Neural-network predictions for known or invented materials

ML-DFT-r2SCAN run on Al3EuPtSc2Sr2 (space group Cmcm) finished: opaque-surface solar absorptance α_sol = 46 %
ML-DFT-r2SCAN run on Sn2TaZr5 (space group P-4m2) finished: opaque-surface solar absorptance α_sol = 41 %
ML-DFT-r2SCAN run on La6Ti2Zn2InMo6 (space group P4/mmm) finished: opaque-surface solar absorptance α_sol = 37 %
ML-DFT-r2SCAN run on Y6Pt5Rh (space group Cmmm) finished: opaque-surface solar absorptance α_sol = 38 %